A fitted model's guesses (not calculations):

* zinc silicon diphosphide in I-42d: ML-r2SCAN meta-GGA average phonon frequency ⟨ω⟩ 287 1/cm
* Rb2LiZnBr6 in P-3m1: ML-r2SCAN+U+rVV10 average phonon frequency ⟨ω⟩ 103 1/cm
* Ti2TaN3 in C2/m: ML-r2SCAN meta-GGA average phonon frequency ⟨ω⟩ 360 1/cm
* La6Mg6GeSe12S4 in P-3m1: ML-r2SCAN+rVV10 average phonon frequency ⟨ω⟩ 148 1/cm
* Al3ZrN4 in Cmmm: ML-r2SCAN meta-GGA average phonon frequency ⟨ω⟩ 420 1/cm
* Rb2IrF4Cl2 in I4/mmm: ML-r2SCAN+rVV10 average phonon frequency ⟨ω⟩ 203 1/cm
* ScNiBi in Cmmm: ML-r2SCAN meta-GGA average phonon frequency ⟨ω⟩ 153 1/cm
* MgCr2Nb2S8 in R3m: ML-r2SCAN meta-GGA average phonon frequency ⟨ω⟩ 242 1/cm
* CsNa2Bi in Pmmn: ML-r2SCAN+rVV10 average phonon frequency ⟨ω⟩ 95 1/cm
* Al2WO6 in P42/mnm: ML-r2SCAN+U average phonon frequency ⟨ω⟩ 451 1/cm
* rubidium tantalate in Amm2: ML-r2SCAN meta-GGA average phonon frequency ⟨ω⟩ 314 1/cm
* NaHfGaPAuO7 in C2/m: ML-r2SCAN meta-GGA average phonon frequency ⟨ω⟩ 397 1/cm